# Surrogate-model predictions for materials that may not exist (not simulated directly)

With ML-RPBE, we obtain for the (001) surface plane of Zn2MgIn [P4/mmm, No. 123] an adsorption energy of N by RPBE of 0.60 eV. With ML-RPBE, we obtain for the (114) surface plane of Li3Mg7Ta3Nb6Ga3 [I4/mmm, No. 139] an adsorption energy of S by RPBE of -2.91 eV.